Neural-network predictions for possibly hypothetical materials:

Q: What does ML-r2SCAN give for KPtThS3 in Cmcm?
A: The plasma frequency is 1.99 eV.

Q: What does ML-r²SCAN+rVV10 give for amorphous Ca21.3Si12.1B8.4O58.2 (remark: a learned potential made the glass)?
A: The density is 2.77 g/cm³.

Q: What does ML-r2SCAN give for Sr3Lu3Ir3Pt4 in Imma?
A: The bulk modulus is 109 GPa.

Q: What does ML-r²SCAN+rVV10 give for the (10-1) facet of calcium selenogallate in P2_1 (from the bulk band edges)?
A: The ionization potential is 6.01 eV.

Task: estimate the ML-HSE06 result for the H interstitial in SrAu2P4 in Fddd (remark: further charges may be stable).
Answer: transition level above valence band (+1/0) 0.61 eV

Q: What does ML-r2SCAN give for α-Ga2O3 (0001) with a ZrCo overlayer?
A: The interface energy is -3.38 J/m².

Q: What does ML-r²SCAN+rVV10 give for a film of AgLaOS (001) on PbTi3O7 (100), fit 3 (remark: this method failed a lab check)?
A: The work of separation is 0.98 J/m².

Q: What does ML-r2SCAN give for La6Ga4Ni8Ag9Rh3 in P-4m2?
A: The shear modulus is 28.9 GPa.